Estimated by a model fitted to DFT

When Cd occupying one Hf site and an empty Hf lattice site side by side in HfO2 (space group Pca21) is calculated with ML-predicted HSE06, the binding energy, neutral complex from neutral partners is 1.27 eV.

When a complex of a F interstitial defect and a vanadium interstitial defect in diamond cubic Si is calculated with ML-estimated HSE06, the pair binding energy (EF at midgap, positive means attraction) is 0.94 eV.

We ran ML-predicted HSE06 on Ti replacing a Ga atom paired with a Cu interstitial in wurtzite GaN (space group P63mc) and found that its binding energy (positive if they attract) (between neutral defects) is 0.9 eV.